Neither calculated nor measured, every value below is a machine-learned model's estimate of what the named method would find. Some random noise has been added.

The value we adopt for the ML-predicted HSE06 neutral-pair binding energy (positive when the pair is more stable than its separate neutral parts) of Cr on a host lattice site adjacent to H on a host lattice site in germanium is 1.2 eV.
Within the ML-predicted r2SCAN approximation, the work of separation after relaxation for Sn(100) on matlockite-type LaOBr(001) with H at a coverage of 2/3 ML trapped beneath the film (remark: not checked against measurements) takes the value 0.0 J/m².
Method: ML-predicted HSE06; property: neutral complex binding energy; structure: the first-neighbour pair formed by the Fe-on-W substitution and the Na interstitial in bulk 2H-WSe2; value: 1.1 eV.
Evaluating the interfacial work of separation for the Cr(110)/orthorhombic perovskite-type YAlO3(001) boundary decorated with H impurities at 9.0e14 cm⁻² (remark: this method failed a lab check: a work of adhesion's change between two substrates) with ML-predicted r2SCAN+rVV10 gives 1.5 J/m².
As for Se on a host lattice site at the interface of amorphous Al0.6Hf0.4O1.7 on SiGe(001) (remark: an idealized interface; a learned potential made the glass), the dopant segregation energy (positive if the dopant prefers the semiconductor interior to every interface site) with ML-predicted r2SCAN comes out at -1.3 eV.
The predicted defect-pair binding energy (all species neutral, positive for attraction) for S occupying one Ge site directly beside B substituting for Si in SiGe, ordered as zinc blende (the real alloy is random), using ML-predicted HSE06, is 1.24 eV.
The interface segregation energy (referenced to the dopant inside the semiconductor, negative if the best interface site attracts it) that ML-predicted r2SCAN assigns to B on a host lattice site at the interface that Si(111) forms with La4Rh3 (remark: an idealized interface) is -0.47 eV.
If you need the work of separation after relaxation for Ta(110) on TiAl-ended Ti3AlN(001) (antiperovskite structure) with Si at 1/4 monolayer coverage trapped beneath the film (remark: this method has passed no lab check, and failed one on pairs that react), ML-predicted r2SCAN+rVV10 gives 3.6 J/m2.
Modelling S at an interstitial site at the HfSi/SiGe(110) interface (remark: an idealized interface) with ML-predicted r2SCAN, one finds that the best-site segregation energy (interface minus semiconductor interior) is -3.1 eV.
In ML-predicted r2SCAN, the segregation energy (final minus initial energy as the dopant leaves the semiconductor interior for the best interface site) associated with one P atom in place of a host Si atom at the interface of Si(110) with an overlayer of CaGe (remark: an idealized interface) is -1.51 eV.
The entry for Ni(001) on delafossite-type PtCoO2(01-12) with 12.3 O atoms per square nanometre where the two meet (remark: not checked against measurements) records the ML-predicted r2SCAN relaxed separation energy per unit area as about 1.5 J/m².
For KBr(001) (rock salt structure) coated with Tl(0001), with C impurities at 7.0e14 cm⁻² at the boundary (remark: this method failed a lab check: a work of adhesion's change between two substrates), the relaxed interfacial work of separation expected from ML-predicted r2SCAN+rVV10 is 0.25 J/m².
